Neural-network predictions for materials that may not exist

When Ag(111) on MoO3(100) (molybdite structure) is calculated with ML-r2SCAN+rVV10 (remark: this method failed a lab check), the interface separation energy is 0.7 J m⁻². We ran ML-r2SCAN+rVV10 on the NiSi(210)–Pt(001) interface (remark: this method failed a lab check) and found that its interface separation energy is 4.4 J m⁻². When Au(111) on Li3PO4(010) (lithiophosphate structure) is calculated with ML-r2SCAN+rVV10 (remark: this method failed a lab check), the interface separation energy is 0.5 J m⁻². We ran ML-r2SCAN+rVV10 on the BaF2(111)–In(101) interface (remark: this method failed a lab check) and found that its interface separation energy is 0.3 J m⁻².